A fitted model's guesses for known or invented materials (not calculations).

ML-DFT-PBEsol gives the (010) surface of Sr2P2O7 (space group P-1) an E_vac − E_VBM of 6.86 eV.
ML-r2SCAN+rVV10 predicts that cubic Co2MnSi(110) deposited on rutile-type RuO2(110), fit 3 (remark: this method failed a lab check) has an ideal work of separation of 2.57 J/m2.
ML-r2SCAN+rVV10 gives Ir(111) on MoSi2(101) (molybdenum disilicide structure) (remark: this method failed a lab check) an ideal work of separation of 4.66 J/m2.
ML-DFT-r2SCAN gives NbScBa2O6 (space group Fm-3m) (remark: without LO-TO splitting) a top zone-centre optical mode of 787 1/cm.